ML estimates for possibly hypothetical materials

With ML-r2SCAN+rVV10, we obtain for Ca5Te30OsPb16 in C2/m a bulk modulus of 33 GPa.
With ML-HSE06 hybrid DFT, we obtain for Ba2ZnWO6 (barium zinc tungstate) in Fm-3m an electronic permittivity of 4.3.